Estimates from a network trained on simulations for possibly hypothetical materials (not first-principles results).

* Al(111)/TaN-terminated Ta₂N(101̄1) (ε-Fe2N structure): ML-r²SCAN+rVV10 (remark: this method failed a lab check) interface separation energy 2.37 J/m2